Surrogate-model predictions

[ML-predicted r2SCAN+rVV10] PtCoO2(01-12) (R-3m)/CoSi2(110) (Fm-3m) interface: ideal work of separation = 2.72 J/m^2